Output of a DFT surrogate for real and hypothetical materials.

Formula, Space group, System, Theory, Remark, (0/1−) CTL above the VBM [eV]
Mg3CaSiN4, No. 88, Al atom occupying a Si lattice site (Al_{Si}), ML-r2SCAN with HSE06 band edges, further charges may be stable, 0.70
SiO2, No. 154, Al atom occupying a Si lattice site (Al_{Si}), ML-PBE0, further charges may be stable, 2.08
Ni3Li2S4, No. 194, native S interstitial (S_{i}), ML-DD-RSH-CAM, further charges may be stable, 1.82
Zn8Mg7CaSi16As32, No. 82, As vacancy (V_{As}), ML-r2SCAN+rVV10 with HSE06 band edges, further charges may be stable, 0.72
SnMgN2, No. 122, Sn-on-N antisite defect (Sn_{N}), ML-hybrid DFT (HSE06), further charges may be stable, 2.22
LiBeGa4As5, I-4, Co on Ga's site, ML-DD-RSH-CAM, further charges may be stable, 0.11
Ag2ZnSiTe4, I-4, N on Te's site, ML-DD-RSH-CAM, further charges may be stable, 0.02
Mg3O2S, No. 9, C atom occupying an O lattice site (C_{O}), ML-hybrid DFT (HSE06), further charges may be stable, 2.87
BaHfN2, P4/nmm, Sc on Hf's site, ML-hybrid DFT (HSE06), further charges may be stable, 0.29
GeSiSe4, No. 111, Cu at an interstitial site (Cu_{i}), ML-hybrid DFT (HSE06), further charges may be stable, 1.38
LaSbO4, P21/c, C on Sb's site, ML-r2SCAN with HSE06 band edges, further charges may be stable, 1.76
Bi2MgCs4B6As, No. 14, Bi vacancy (V_{Bi}), ML-r2SCAN with HSE06 band edges, further charges may be stable, 1.53
C6H7NO2S, No. 7, H vacancy (V_{H}), ML-r2SCAN+rVV10 with HSE06 band edges, further charges may be stable, 3.54
BaSi6N8, No. 44, C atom occupying a N lattice site (C_{N}), ML-hybrid DFT (HSE06), further charges may be stable, 1.57
Mg8B5N10Cl, No. 74, C atom occupying a N lattice site (C_{N}), ML-r2SCAN with HSE06 band edges, further charges may be stable, 2.19
InAsS4, No. 82, Sn atom occupying an In lattice site (Sn_{In}), ML-r2SCAN+rVV10 with HSE06 band edges, further charges may be stable, 1.91
MoSeO, No. 164, Se-on-Mo antisite defect (Se_{Mo}), ML-r2SCAN+rVV10 with HSE06 band edges, further charges may be stable, 0.70
GeIrSe, P21, N on Se's site, ML-r2SCAN with HSE06 band edges, further charges may be stable, 0.34
GaGeSiP, No. 160, P vacancy (V_{P}), ML-hybrid DFT (HSE06), further charges may be stable, 0.54
Cr14Al7Sc9BaS46, No. 146, As atom occupying a Cr lattice site (As_{Cr}), ML-r2SCAN with HSE06 band edges, further charges may be stable, 1.57
VYO4, No. 88, Zr atom occupying an Y lattice site (Zr_{Y}), ML-hybrid DFT (HSE06), further charges may be stable, 4.56
SrZn2(AsO4)2, P21/c, N on O's site, ML-r2SCAN with HSE06 band edges, further charges may be stable, 2.94
NaCs2As7, No. 4, Si atom occupying an As lattice site (Si_{As}), ML-DD-RSH-CAM, further charges may be stable, 0.90
PtLa2BaO5, No. 127, Cr atom occupying a La lattice site (Cr_{La}), ML-r2SCAN with HSE06 band edges, further charges may be stable, 2.14
W2Zn3Ca3O12, No. 230, N atom occupying an O lattice site (N_{O}), ML-r2SCAN with HSE06 band edges, further charges may be stable, 1.90
ZnAg2SiS4, No. 31, S vacancy (V_{S}), ML-r2SCAN+rVV10 with HSE06 band edges, further charges may be stable, 1.96
W2GaLiO8, No. 13, Sn atom occupying an O lattice site (Sn_{O}), ML-hybrid DFT (HSE06), further charges may be stable, 3.68
Au4CdK2S4, No. 72, native S interstitial (S_{i}), ML-r2SCAN+rVV10 with HSE06 band edges, further charges may be stable, 1.85
Cu2Al2Se3S, C2, N on Se's site, ML-DD-RSH-CAM, further charges may be stable, 1.13
Cd5SeS4, R3m, N on S's site, ML-r2SCAN+rVV10 with HSE06 band edges, further charges may be stable, 0.30
RbCa2ReN4, Pmn21, N vacancy, ML-hybrid DFT (HSE06), further charges may be stable, 3.34
chalcopyrite AlAgTe2, -, Ag-on-Te antisite defect (Ag_{Te}), ML-hybrid DFT (HSE06), further charges may be stable, 1.11